Estimates for ideal, clean interfaces

When the tetragonal Ag2ZnSnS4 (001)/cubic RbAu (110) interface is calculated with ML-r²SCAN+rVV10, the separation work is 0.8 J m-2.
When Fd-3m MgSc2S4(100) on P-4m2 Si3Ge(110) [diamond structure (100)] is calculated with ML-r²SCAN+rVV10, the separation work is 1.4 J m-2.
We ran ML-r²SCAN+rVV10 on the TiSi2 (111) [Fddd]/cubic CdO (100) interface (remark: this method failed a lab check: work of separation) and found that its separation work is 1.6 J m-2.
When the Cu2O (111)–Na (110) interface is calculated with ML-r²SCAN+rVV10 (remark: this method failed a lab check: a work of adhesion's change between two substrates), the ideal work of separation (W_sep) is 1.2 J m-2.
When Cr(110) on Ta-ended Ta2B(001) (CuAl2 structure) is calculated with ML-r²SCAN+rVV10 (remark: this method has passed no lab check, and failed one on pairs that react), the ideal work of separation (W_sep) is 4.6 J m-2.
We ran ML-r²SCAN+rVV10 on the hexagonal YCo5 (0001)/rhombohedral PdCoO2 (01-15) interface and found that its separation work is 3 J m-2.
We ran ML-r²SCAN+rVV10 on P63/mmc Ru(10-11) on Pna21 CdP2(110) (remark: this method failed a lab check: work of separation) and found that its separation work is 2.8 J m-2.
We ran ML-r²SCAN+rVV10 on the hexagonal Ti5Si3 (0001)/hexagonal La (0001) interface and found that its separation work is 2.6 J m-2.
When the tetragonal Ni2B (101)/rhombohedral NaYS2 (10-14) interface is calculated with ML-r²SCAN+rVV10 (remark: this method failed a lab check: work of separation), the separation work is 1.5 J m-2.
When the cubic SmRh (110)/orthorhombic AgCd2GaS4 (100) interface is calculated with ML-r²SCAN+rVV10 (remark: this method failed a lab check: work of separation), the separation work is 1.9 J m-2.
We ran ML-r²SCAN+rVV10 on the Sn-terminated SrSnO3 (010)–Mg (0001) interface (remark: this method failed a lab check: a work of adhesion's change between two substrates) and found that its ideal work of separation (W_sep) is 2.5 J m-2.
When P-6m2 NbN(10-10) on Pm-3m FeCo(110) is calculated with ML-r²SCAN+rVV10, the separation work is 3.2 J m-2.
We ran ML-r²SCAN+rVV10 on P4/mmm MnIr(110) on P63/mmc Nb2GaC(0001) and found that its separation work is 5.2 J m-2.
We ran ML-r²SCAN+rVV10 on the hexagonal VB2 (10-12)/tetragonal Ba2ZrO4 (001) interface (remark: this method failed a lab check: work of separation) and found that its separation work is 1.3 J m-2.
We ran ML-r²SCAN+rVV10 on the rhombohedral InBO3 (10-11)/trigonal BeF2 (10-10) interface and found that its separation work is 1.5 J m-2.
When Pnma FeB(001) on Fm-3m Ag(111) is calculated with ML-r²SCAN+rVV10, the separation work is 2.3 J m-2.
We ran ML-r²SCAN+rVV10 on the tetragonal TiAl (001)/trigonal MgAl2C2 (0001) interface (remark: this method failed a lab check: work of separation) and found that its separation work is 3 J m-2.
We ran ML-r²SCAN+rVV10 on the cubic CoAl (110)/tetragonal Zr5Te4 (110) interface and found that its separation work is 1.6 J m-2.
We ran ML-r²SCAN+rVV10 on the AlF3 (10−10)–Ir (001) interface (remark: this method failed a lab check: a work of adhesion's change between two substrates) and found that its ideal work of separation (W_sep) is 0.3 J m-2.
We ran ML-r²SCAN+rVV10 on the cubic Pd16S7 (110)/monoclinic Ga4GeO8 (20-1) interface (remark: this method failed a lab check: work of separation) and found that its separation work is 0.8 J m-2.
When P63/m AcCl3(10-10) on Pnnm PtO2(100) is calculated with ML-r²SCAN+rVV10, the separation work is 1.2 J m-2.
We ran ML-r²SCAN+rVV10 on the hexagonal ZrB2 (0001)/hexagonal NdGa2 (0001) interface and found that its separation work is 4 J m-2.
We ran ML-r²SCAN+rVV10 on the rhombohedral Sb (0001)/trigonal CaMg2As2 (0001) interface (remark: this method failed a lab check: work of separation) and found that its separation work is 0.6 J m-2.
When the hexagonal YSi2 (11-20)/orthorhombic Sr3GeO (100) interface is calculated with ML-r²SCAN+rVV10 (remark: this method failed a lab check: work of separation), the separation work is 0.9 J m-2.